Estimates for ideal, clean interfaces

crystal & theory & remark & work of separation [J/m²] \\
\hline
Pd3Sn(111)/Pt(100) junction & surrogate r2SCAN+rVV10 & - & 3.56 \\
P4/mmm MnAl(001) on P21/m Nb2Se3(10-1) & surrogate r2SCAN+rVV10 & - & 1.57 \\
Pm-3m LaPb3(100) on Fm-3m Co2MnGe(100) & surrogate r2SCAN+rVV10 & - & 2.68 \\
CeO2(110)/BaO(100) junction & surrogate r2SCAN+rVV10 & - & 0.8 \\
CuAu(101) on LiGaO2(010) (β-NaFeO2 structure) & surrogate r2SCAN+rVV10 & this method failed a lab check: a work of adhesion's change between two substrates & 1.14 \\
P21/c Ca3WO6(10-1) on P-62m CaP(10-10) & surrogate r2SCAN+rVV10 & - & 2.19 \\
InTe(110)/rhombohedral MoS2(0001) junction & surrogate r2SCAN+rVV10 & this method failed a lab check: work of separation & 0.36 \\
Ba2MgWO6(111)/SiSe2(100) junction & surrogate r2SCAN+rVV10 & - & 0.34 \\
YB12(111)/Ta2C(0001) junction & surrogate r2SCAN+rVV10 & - & 8.15 \\
P63/mcm Zr5Si3(10-10) on Pmmn RuB2(110) & surrogate r2SCAN+rVV10 & - & 4.42 \\
bcc W(110)/Ca2Ge(001) junction & surrogate r2SCAN+rVV10 & this method failed a lab check: work of separation & 2.18 \\
P63/mmc MnAs(10-10) on I4/mmm In(110) & surrogate r2SCAN+rVV10 & - & 1.15 \\